Values estimated by a neural network for materials that may not exist (not first-principles results):

With ML-DFT-r2SCAN, we obtain for trigonal IrPt$_3$Sb$_4$ [No. 164] a permittivity at 633 nm (ε1) of -8.6.